Estimates from a network trained on simulations:

[ML-r2SCAN] RhIr2Sn4 [R-3m]: root-mean-square Fermi velocity = 7.5 ×10⁵ m/s
[ML-r2SCAN] Ce₁₂MnAl₃ [Pmmm]: root-mean-square Fermi velocity = 1.3 ×10⁵ m/s
[ML-r2SCAN] ZrFe₂Al₈ [C2/m]: root-mean-square Fermi velocity = 2.6 ×10⁵ m/s
[ML-r2SCAN] CaPd₄Mg₃ [R3̄m]: root-mean-square Fermi velocity = 8 ×10⁵ m/s
[ML-r2SCAN] CaCu₈Bi₄ [I4/m]: root-mean-square Fermi velocity = 6.1 ×10⁵ m/s
[ML-r2SCAN] CoSiNiIrRh₄ [I4/mmm]: root-mean-square Fermi velocity = 3.2 ×10⁵ m/s
[ML-r²SCAN+U] rock-salt NdO: root-mean-square Fermi velocity = 9 ×10⁵ m/s
[ML-r2SCAN] Ti2VNi [P4/mmm]: root-mean-square Fermi velocity = 2.3 ×10⁵ m/s
[ML-r2SCAN] Y₆C₂NSr₃ [C2/m]: root-mean-square Fermi velocity = 2.5 ×10⁵ m/s
[ML-r2SCAN] TiNbAlZn [Pmmm]: root-mean-square Fermi velocity = 4.6 ×10⁵ m/s
[ML-r2SCAN] Ag₄Mg₃Al [R3̄m]: root-mean-square Fermi velocity = 13 ×10⁵ m/s
[ML-r2SCAN] La₂FeB₆ [Pbam]: root-mean-square Fermi velocity = 2.6 ×10⁵ m/s
[ML-r2SCAN] La₃Sn₄B₂Pd₅ [C2/m]: root-mean-square Fermi velocity = 4.3 ×10⁵ m/s
[ML-r²SCAN+rVV10] Sb2InBi5 [Cmmm]: root-mean-square Fermi velocity = 9 ×10⁵ m/s
[ML-r2SCAN] SrMgTiPt2 [I-4m2]: root-mean-square Fermi velocity = 2.8 ×10⁵ m/s
[ML-r2SCAN] Pd2Ga [P-62m]: root-mean-square Fermi velocity = 6.9 ×10⁵ m/s
[ML-r2SCAN] OsRhGa2 [P4/mmm]: root-mean-square Fermi velocity = 8 ×10⁵ m/s
[ML-r2SCAN] Ba28Fe3Ag7Pt12 [P4mm]: root-mean-square Fermi velocity = 2.3 ×10⁵ m/s
[ML-r2SCAN] NbPt₁₄Ga [P4/mmm]: root-mean-square Fermi velocity = 3.2 ×10⁵ m/s
[ML-r2SCAN] Zn4Ir3Cu [C2/m]: root-mean-square Fermi velocity = 6.2 ×10⁵ m/s
[ML-r²SCAN+rVV10] NbSbSe4 [I-42m]: root-mean-square Fermi velocity = 3.6 ×10⁵ m/s
[ML-r2SCAN] CsPd₂Cu₄P₂ [P4/mmm]: root-mean-square Fermi velocity = 6.2 ×10⁵ m/s
[ML-r2SCAN] Pd₃S₂ [C2/c]: root-mean-square Fermi velocity = 3.2 ×10⁵ m/s
[ML-r2SCAN] Ag₂Au₃Sn₂ [C2/m]: root-mean-square Fermi velocity = 10 ×10⁵ m/s